ML estimates:

Crystal; Space group; Case; Method; Remark; Result
SnGeS3; #14; S-site vacancy, in the growth that favours it most; ML-r²SCAN+rVV10 with HSE06 band edges; further charges may be stable; formation energy with Fermi level in mid gap 0.7 eV
CdZn2Se3; Cc; Ag on Se's site; an ML model of the study of a defect (r²SCAN+rVV10, against HSE06's band edges, with one trapped carrier's self-interaction removed); further charges may be stable; defect's formation energy in mid-gap, under the growth that favours it 1.8 eV
Mg2V2O7; #14; H in an interstitial position, in the growth that favours it most; ML-r²SCAN with HSE06 band edges; further charges may be stable; formation energy with Fermi level in mid gap 0.1 eV
SiMo2O8; #15; Cl atom occupying an O lattice site, in the growth that favours it most; ML-r²SCAN with HSE06 band edges; further charges may be stable; formation energy with Fermi level in mid gap 1.0 eV
MoTe2; R3m; Ta on Mo's site, in the growth that favours it most; ML-r²SCAN+rVV10 with HSE06 band edges; further charges may be stable; formation energy with Fermi level in mid gap -0.2 eV
Na8PbO6; #148; Pb on the Na site, in the growth that favours it most; ML-r²SCAN with HSE06 band edges; further charges may be stable; formation energy with Fermi level in mid gap 0.6 eV
Zn2Ge3O8; P4332; Y on Ge's site; an ML model of the study of a defect (r²SCAN, against HSE06's band edges, with one trapped carrier's self-interaction removed); further charges may be stable; defect's formation energy in mid-gap, under the growth that favours it 2.6 eV
wurtzite-stannite Cu2MgSiS4; -; H in an interstitial position; an ML model of the study of a defect (r²SCAN, against HSE06's band edges); further charges may be stable; defect's formation energy in mid-gap, under the growth that favours it 1.9 eV
Sc3TiO6; #206; Fe atom occupying a Ti lattice site, in the growth that favours it most; ML-r²SCAN with HSE06 band edges; further charges may be stable; formation energy with Fermi level in mid gap 0.5 eV
LaCuS2; P21/c; Mg on Cu's site, in the growth that favours it most; ML-r²SCAN with HSE06 band edges; further charges may be stable; formation energy with Fermi level in mid gap 1.0 eV
Cd3Te2O; Cc; Te vacancy, in the growth that favours it most; ML-r²SCAN+rVV10 with HSE06 band edges; further charges may be stable; formation energy with Fermi level in mid gap 0.5 eV
La2Hf2O7; #227; Cl atom occupying an O lattice site; an ML model of the study of a defect (r²SCAN, against HSE06's band edges); further charges may be stable; defect's formation energy in mid-gap, under the growth that favours it 0.7 eV